Calculated results with some random noise added

approximate hybrid DFT (HSE06) gives diffusion of the C$_\text{O}$-V$_\text{O}$ complex in zircon-type O$_{4}$SiZr (q=0) (remark: In r2SCAN a form with the empty site further from the guest, or the host further rearranged, lies up to 0.8 eV below the lowest compact form) a migration barrier (along [1 0 0]) of 2.24 eV.

approximate DFT (r2SCAN) predicts that interstitial Pd diffusion in zinc blende GaP (q=0) has a migration barrier (in all three dimensions) of 0.78 eV.